Estimates from a network trained on simulations for known or invented materials

- Lu(OH)2Cl in Pnma, at 300 K: ML-r2SCAN+rVV10 heat capacity weighted anharmonic linewidth percent of frequency 3.77
- AgGe2AsO6 in C2/c, calculated at 300 K: ML-r2SCAN+rVV10 heat capacity weighted anharmonic linewidth percent of frequency 4.28
- Hg2AgBe9Te10As in Pnma, calculated at 300 K: ML-r2SCAN heat capacity weighted anharmonic linewidth percent of frequency 1.85
- Zn7Be3Se2S8 in Pbcm, calculated at 300 K: ML-r2SCAN heat capacity weighted anharmonic linewidth percent of frequency 1.28